Properties predicted by machine learning for real and hypothetical materials (not simulated directly).

According to ML-r2SCAN+U and HSE06, AlZrNbO6 in P4_2nm, #102 has a refractive index n of 2.14.
According to ML-r2SCAN+U and HSE06, FeVCrO7 in I4_1/amd, #141 has a refractive index n of 2.16.